Surrogate-model predictions

At the estimated r2SCAN+rVV10 level, InTe (110) grown on TaB2 (10-12) shows a work of separation of 1.98 J/m². At the estimated r2SCAN+rVV10 level, SrZnO2 (100) grown on CdTe (110) shows a work of separation of 0.49 J/m². At the estimated r2SCAN+rVV10 level, RbO (011) grown on BaCu2O2 (100) shows a work of separation of 0.52 J/m². At the estimated r2SCAN+rVV10 level, Ti5Te4 (110) grown on SrAgP (10-12) (remark: this method failed a lab check: work of separation) shows a work of separation of 0.88 J/m².